Surrogate-model predictions

- 4H-carborundum (P6_3mc, hexagonal), silicon-germanium pair (Si_{C}–Ge_{C}): ML-estimated HSE pair binding energy (positive means attraction) for Ge_{C}× + Si_{C}× ⇌ (Ge_{C}-Si_{C})× -0.14 eV
- m-hafnium(IV) oxide, tungsten-boron pair (W_{Hf}–B_{Hf}): ML-estimated HSE pair binding energy (positive means attraction) for B_{Hf}′′ + W_{Hf}′ ⇌ (B_{Hf}-W_{Hf})′′′ 0.13 eV
- wurtzite AlN (P63mc), Sn on Al's site next to Ti on Al's site: ML-predicted HSE pair binding energy (positive means attraction) for Sn_{Al}′ + Ti_{Al}′ ⇌ (Sn_{Al}-Ti_{Al})′′ 0.23 eV